Formula & Space group & System & Functional & Remark & Result \\
\hline
orthorhombic magnesium diselenite & Pbcn, orthorhombic & Cl dopant on an O site, under the most favorable growth conditions for the defect & ML-r2SCAN with HSE06 band edges & further charges may be stable & formation energy ΔE$_{f}$ with the Fermi level at the center of the bandgap 2.39 eV \\
monoclinic indium orthoniobate & - & vacancy on the In sublattice, under the most favorable growth conditions for the defect & ML-r2SCAN with HSE06 band edges & further charges may be stable & formation energy ΔE$_{f}$ with the Fermi level at the center of the bandgap 3.14 eV \\
rhombohedral NiCoZrYSb$_{2}$ & R3m, rhombohedral & Au interstitial & an ML model of the study of a defect (r2SCAN, against HSE06's band edges) & further charges may be stable & defect formation energy (DFE) with E$_{F}$ at the center of the band gap, under defect-favoring growth conditions 2.29 eV \\
orthorhombic Be$_{4}$BPS$_{4}$ & Pmn2$_{1}$, orthorhombic & vacancy on the S sublattice, under the most favorable growth conditions for the defect & ML-r2SCAN+rVV10 with HSE06 band edges & further charges may be stable & formation energy ΔE$_{f}$ with the Fermi level at the center of the bandgap 3.46 eV \\